# Values estimated by a neural network (not first-principles results)

ML-HSE06 hybrid DFT run on Y3C2Br [P-3m1] finished: predicted band gap = 0.7 eV
ML-r2SCAN+U run on Cr(OH)Br₂·H₂O [I4₁] finished: predicted band gap = 2.3 eV
ML-r2SCAN+rVV10 run on AsKS₂ [C2/c], (11-1) facet finished: ionization potential = 4.9 eV
ML-r2SCAN+rVV10 run on C₅H₅NOS [Pna2₁] finished: hole mass = 6 m_e
ML-HSE06 hybrid DFT run on InKMoO₆Pb [R3] finished: predicted band gap = 3.3 eV
ML-r2SCAN+rVV10 run on I4/mcm Ta2Si(101) on Pm-3m LaCd(100) (remark: this method failed a lab check) finished: work of separation = 2.8 J/m²
ML-r2SCAN meta-GGA run on Cu₂NiTa [Pmmn], (001) facet finished: surface energy = 2.1 J/m2
ML-r2SCAN+rVV10 run on As₂Cl₃Cs₃F₆ [P-3m1] finished: shear modulus = 10 GPa
ML-r2SCAN meta-GGA run on N₈Pd [I4/mmm] finished: predicted band gap = 1.1 eV
ML-HSE06 hybrid DFT run on Ba₂GeSe₆Ti [P2₁/c] finished: predicted band gap = 0.8 eV
an ML model of the study of adsorption in HSE06+D4 (starting from r2SCAN's structures) run on C₃Hf₄ [C2/m], (101) facet finished: adsorption energy of N by HSE06+D4 = -3.4 eV
ML-HSE06 hybrid DFT run on BClO₃Zn₂ [P321], O antisite on the Cl site (remark: further charges may be stable) finished: transition level above valence band (+1/0) = 0.7 eV
ML-r2SCAN+rVV10 with HSE06 band edges run on AgCu₂AsS₄(010) (Pmn2₁) covered by Cu₃Al(100) (Pmmn) (remark: this method failed a lab check) finished: electron barrier = 0.6 eV
ML-r2SCAN+rVV10 run on C6H10Cu4F4N8S2 [Imm2] finished: electron effective mass = 9 m_e
ML-HSE06 with spin–orbit coupling run on AlAs₀.₀₆₂₅P₀.₉₃₇₅/AlP₀.₆₂₅Sb₀.₃₇₅ heterostructure, (001) orientation, at the in-plane lattice constant of AlSb (remark: this method failed a lab check) finished: hole barrier from the first layer into the second = -0.4 eV
ML-r2SCAN meta-GGA run on a-Se-Te-Zr (21 at.% Te and 12 at.% Zr, balance Se) (remark: a learned potential made the glass) finished: static dielectric constant = 17
ML-HSEsol run on Nb₂PRbS₁₀ [Pc] (remark: without LO-TO splitting) finished: highest zone-center phonon = 629 cm-1
ML-DFT (PBEsol) run on Mo₂NZn [Cmcm] finished: predicted band gap = 0.0 eV
ML-r2SCAN+rVV10 run on a-Si-As-Al (38 at.% As and 19 at.% Al, balance Si) (remark: a learned potential made the glass) finished: Young's modulus = 77 GPa
ML-r2SCAN+rVV10 with HSE06 band edges run on B₆As(01-12) (R-3m) with a LiI(111) (Fm-3m) overlayer finished: valence offset (film less substrate) = -0.7 eV
ML-r2SCAN+U run on CeVO4 [P21/c] finished: bulk modulus = 106 GPa
ML-r2SCAN meta-GGA run on Mo₃TcV₄ [I4/mmm], (100) facet finished: surface energy = 3.0 J/m2
ML-r2SCAN+rVV10 run on SiSe₂(110) (Ibam) on a TiO₂(101) (P4₂/mnm) substrate (remark: this method failed a lab check) finished: work of separation = 0.3 J/m²
ML-r2SCAN meta-GGA run on manganese metal (Mn) [I-43m], isolated Si impurity finished: heat of solution from its element = -1.0 eV
ML-HSE06 hybrid DFT run on YSc9SnRu2Rh2 [P42/mmc] finished: predicted band gap = 0.0 eV
ML-r2SCAN meta-GGA run on IrNb₁₂Ni₂Pd₆Rh₃ [P-4m2] finished: shear modulus = 75 GPa
ML-r2SCAN+rVV10 with HSE06 band edges run on KZnF₃(100) (Pm-3m) with a BAs(100) (F-43m) overlayer finished: valence offset (film less substrate) = 3.5 eV
ML-r2SCAN meta-GGA run on Ge₄Li₂O₉ [Pca2₁], (010) facet finished: surface energy = 0.9 J/m2
ML-r2SCAN meta-GGA run on silicon (Si) [Pm-3n], (110) facet, from the bulk band edges finished: ionization potential = 5.5 eV
an ML model of a learned potential run on a-Al₃₃.₆Y₉.₅O₄₁.₆N₁₅.₄ finished: density = 3.6 g/cm³
ML-r2SCAN+rVV10 run on I4/mcm TlInSe2(211) on P-3m1 SrMg2As2(10-11) (remark: this method failed a lab check) finished: work of separation = 0.6 J/m²
ML-r2SCAN meta-GGA run on Ir₄RhW [Cmmm] finished: plasma frequency = 5.8 eV